Machine-learning estimates, not calculations

[ML-predicted r2SCAN+rVV10] film of orthorhombic RbO(013) on cubic InAs(110): work of separation = 0.4 J/m²
[ML-predicted r2SCAN+rVV10] film of orthorhombic GdAlO₃(110) on hexagonal GaS(0001): work of separation = 0.43 J/m²
[ML-predicted r2SCAN+rVV10] film of orthorhombic TiSi(210) on body-centered cubic Nb(100): work of separation = 3.48 J/m²
[ML-predicted r2SCAN+rVV10] film of trigonal SrZn₂P₂(0001) on tetragonal BaTiO₃(100): work of separation = 0.89 J/m²